# Estimates from a network trained on simulations for possibly hypothetical materials (not simulated directly)

We ran ML-DFT (PBEsol) on AlTi<sub>6</sub>O<sub>3</sub> (I4mm) and found that its electrical resistivity at 300 K is 48 μΩ cm.
When melt-quenched amorphous Sn<sub>81</sub>H<sub>19</sub> (ρ = 2.096 g/cm³) is calculated with ML-r2SCAN+rVV10 (remark: a learned potential made the glass), the elastic modulus is 53 GPa.